Properties predicted by machine learning for known or invented materials (not first-principles results).

1. rhombohedral CaMnF6 in R-3m: ML-HSE06 reflectance below the gap 0.0511
2. monoclinic Ba3ZrPtS3O14 in Cm: ML-r2SCAN reflectance below the gap 0.076
3. Na2CuTe2O6 in C2: ML-r2SCAN reflectance below the gap 0.096
4. spinel CdSc2Se4: ML-r2SCAN and r2SCAN+rVV10 reflectance below the gap 0.219